film of Al(110) [Fm3̄m] on GaAs(110) [F4̄3m], lattice match 2
functional: ML-r2SCAN+rVV10
remark: this method failed a lab check
work of separation: 1.1 J m-2

film of FeNi(100) [P4/mmm] on RbBr(100) [Fm3̄m]
functional: ML-r2SCAN+rVV10
remark: this method failed a lab check
work of separation: 0.5 J m-2

film of NbP(101) [I4₁md] on Ag₂SiS₃(001) [P2₁/c]
functional: ML-r2SCAN+rVV10
remark: this method failed a lab check
work of separation: 1.3 J m-2

film of SrSnO₃(010) [Pnma] on La₂O₂Te(101) [I4/mmm], lattice match 2
functional: ML-r2SCAN+rVV10
remark: this method failed a lab check
work of separation: 1.8 J m-2

film of ZrB₁₂(100) [Fm3̄m] on BP(111)B [F4̄3m]
functional: ML-r2SCAN+rVV10
remark: this method failed a lab check
work of separation: 3.3 J m-2

Fm-3m ScS(100) on P41212 SiO2(001)
functional: ML-r2SCAN+rVV10
remark: this method failed a lab check
work of separation: 1.8 J m-2

P21/c La2Si2O7(001) on Fm-3m Li2Te(111)
functional: ML-r2SCAN+rVV10
remark: this method failed a lab check
work of separation: 0.8 J m-2

film of Au(111) [Fm3̄m] on Ag₂O₃(110) [Fdd2]
functional: ML-r2SCAN+rVV10
remark: this method failed a lab check
work of separation: 2.1 J m-2

I-42m Cu2ZnSiTe4(110) on R-3m KHoS2(10-14)
functional: ML-r2SCAN+rVV10
remark: this method failed a lab check
work of separation: 0.5 J m-2

film of W(110) [Im3̄m] on Ba₃GeO(010) [Pnma]
functional: ML-r2SCAN+rVV10
remark: this method failed a lab check
work of separation: 1.6 J m-2

film of Bi₃Se₄(0001) [R3̄m] on TiO₂(110) [P4₂/mnm]
functional: ML-r2SCAN+rVV10
remark: this method failed a lab check
work of separation: 0.3 J m-2

film of YPtSb(110) [F4̄3m] on MnSe(100) [Fm3̄m]
functional: ML-r2SCAN+rVV10
remark: this method failed a lab check
work of separation: 1.0 J m-2

film of WSe₂(0001) [P6₃/mmc] on Sb₂Se₃(101) [Pnma]
functional: ML-r2SCAN+rVV10
remark: this method failed a lab check
work of separation: 0.2 J m-2

film of Pt₂Si(100) [I4/mmm] on TiN(100) [Fm3̄m]
functional: ML-r2SCAN+rVV10
remark: this method failed a lab check
work of separation: 1.8 J m-2

Fddd TiSi2(111) on Pnnm PtO2(110)
functional: ML-r2SCAN+rVV10
remark: this method failed a lab check
work of separation: 3.8 J m-2

P-3m1 La2O3(0001) on Immm RbO(011)
functional: ML-r2SCAN+rVV10
remark: this method failed a lab check
work of separation: 0.3 J m-2

film of LiBr(100) [Fm3̄m] on Xe(110) [Fm3̄m]
functional: ML-r2SCAN+rVV10
remark: this method failed a lab check
work of separation: 0.1 J m-2

film of Cu₂GeTe₃(010) [Imm2] on SrN₂O₆(110) [Pa3̄]
functional: ML-r2SCAN+rVV10
remark: this method failed a lab check
work of separation: 0.2 J m-2

P42/mnm MoO2(100) on Pnnm OsP2(010), fit 2
functional: ML-r2SCAN+rVV10
remark: this method failed a lab check
work of separation: 1.3 J m-2

film of YCuO₂(112̄0) [P6₃/mmc] on CaO(100) [Fm3̄m]
functional: ML-r2SCAN+rVV10
remark: this method failed a lab check
work of separation: 1.1 J m-2

C2/c SrGa4O7(100) on Pm-3m TmTl(110)
functional: ML-r2SCAN+rVV10
remark: this method failed a lab check
work of separation: 2.9 J m-2

film of C(111) [Fd3̄m] on SrPd₅(0001) [P6/mmm], lattice match 2
functional: ML-r2SCAN+rVV10
remark: this method failed a lab check
work of separation: 4.5 J m-2

film of Nb₃Al₂C(110) [P4₁32] on ZnO(112̄0) [P6₃mc]
functional: ML-r2SCAN+rVV10
remark: this method failed a lab check
work of separation: 2.5 J m-2

P-3m1 Ag2F(01-11) on Fm-3m MgS(100), fit 2
functional: ML-r2SCAN+rVV10
remark: this method failed a lab check
work of separation: 1.0 J m-2